Learned estimates of DFT results for real and hypothetical materials (not first-principles results).

Nb2S9 [P-1, no. 2], phosphorus replacing sulfur (PS), at the allowed chemical potentials that minimize its formation energy; ML-r²SCAN+rVV10 with HSE06 band edges (remark: further charges may be stable); formation energy with Fermi level in mid gap 1.17 eV